Rough figures, taken from calculations and perturbed at random

Crystal, Space group, Case, Functional, Remark, Result
"Hf0.5Zr0.5O2 in hafnia's polar orthorhombic form, with Hf and Zr in alternate (001) planes", -, tungsten at a hafnium site, approximate HSE06, some electrons of W_Hf(-3) may be the host's own; some electrons of W_Hf(-4) may be the host's own, transition level above valence band (-3/-4) 5.52 eV
wurtzite AlN, -, Ga on Al's site next to O on N's site, approximate HSE06, -, +1/-1 ionization level above the VBM 4.77 eV
4H-SiC, -, oxygen replacing a carbon atom beside nitrogen on the carbon site, approximate HSE06, -, (+2/+1) level measured from the valence band maximum 1.34 eV
bixbyite In2O3, -, Mo_In-O_i complex, approximate HSE06, -, transition level above valence band (+1/0) 2.14 eV
HfO2, Pca21, F_O-O_i complex, approximate HSE06, the host may rearrange around F_O–O_i(+2); the host may rearrange around F_O–O_i(+1), ε(+2/+1) referenced to the valence band edge 0.67 eV
MgO, Fm-3m, B_Mg-F_O complex, approximate HSE06, B_Mg–F_O can rearrange into a lower defect, ε(0/-1) referenced to the valence band edge 5.86 eV
wurtzite GaN, P63mc, H interstitial and a single Mn atom replacing Ga on neighbouring sites, approximate HSE06, -, transition level above valence band (+2/+1) 0.36 eV
alpha-quartz SiO2, P3221, substitutional Ga on the Si sublattice next to Zr on the Si site, approximate HSE06, -, 0/-1 charge-state transition energy above the VBM 1.61 eV
hexagonal La2O3, P-3m1, vacancy left by a missing La atom directly beside F on the O sublattice, approximate HSE06, F_O–v_La can rearrange into a lower defect, -3/-4 ionization level above the VBM 5.25 eV
CaF2, Fm-3m, nearest-neighbor pair of substitutional O on the F sublattice and O substituting for F, approximate HSE06, -, E(+2/+1) − E_VBM 2.27 eV
alpha-Al2O3, R-3c, vacancy left by a missing O atom with substitutional F on the O site as its nearest neighbour, approximate HSE06, F_O–v_O(-2) has rearranged away from the named sites, (-1/-2) level measured from the valence band maximum 8.34 eV
rutile SnO2, P42/mnm, C in place of one O atom, approximate HSE06, C_O(+4) may not be converged; the host may rearrange around C_O(+4), transition level above valence band (+4/+2) 1.44 eV
HfSiO4, I41/amd, Al_Si-N_O complex, approximate HSE06, the host may rearrange around Al_Si–N_O(+2), ε(+3/+2) above the valence band maximum 1.81 eV
m-ZrO2, -, Hf on Zr's site next to a vacancy of O, approximate HSE06, at or just beyond a band edge in HSE06, thermodynamic -1/-2 level above the valence band 5.4 eV
β-Ga2O3, -, Fe on Ga's site next to Li on Ga's site, approximate HSE06, -, E(-1/-2) − E_VBM 1.9 eV
cubic GaAs, -, single As atom replacing Ga with one Ga atom in place of a host As atom as its nearest neighbour, approximate HSE06, -, location of ε(0/-2) above the valence band edge 1.84 eV
bulk 2H-MoS2, -, vacant Mo site paired with the S vacancy, approximate HSE06, a lower state of v_Mo–v_S(-1) may be missing, 0/-1 ionization level above the VBM 0.05 eV
"crystalline InGaZnO4, with Ga and Zn ordered in rows", -, nearest-neighbor pair of a fluorine interstitial and lithium in place of one zinc atom, approximate HSE06, Li_Zn–F_i can rearrange into a lower defect, -1/-2 charge-state transition energy above the VBM 1.67 eV
zinc-blende ZnSe, -, N atom occupying a Se site paired with a N atom occupying a Se site, approximate HSE06, the host may rearrange around N_Se–N_Se(+2), thermodynamic +3/+2 level above the valence band 0.42 eV
bixbyite Y2O3, -, F_O-Ge_Y complex, approximate HSE06, -, +2/0 thermodynamic level (from VBM) 2.64 eV
silicon, -, Bi on Si's site next to Bi on Si's site, approximate HSE06, -, thermodynamic +1/0 level above the valence band 0.9 eV
diamond, -, O occupying one C site and the Mg_C substitutional defect on neighbouring sites, approximate HSE06, -, thermodynamic charge transition level (+1/0) from the valence band 1.71 eV
B4 ZnO, -, vacancy on the Zn site, approximate HSE06, -, ε(+1/0) − E_V 0.45 eV
β-Si3N4, -, Al substituting for Si with O at an interstitial site as its nearest neighbour, approximate HSE06, -, location of ε(0/-1) above the valence band edge 0.5 eV
zinc-blende CdTe, F-43m, complex of substitutional chlorine on the tellurium sublattice and interstitial hydrogen, approximate HSE06, -, +2/0 ionization level above the VBM 0.41 eV
2H-WS2, P63/mmc, substitutional Cl on the S sublattice, approximate HSE06, -, transition level above valence band (+1/0) 0.84 eV